{"compound": "PdBr2", "space_group": "No. 152", "method": "ML-DFT (r2SCAN)", "electron effective mass m* [mₑ]": 1.52}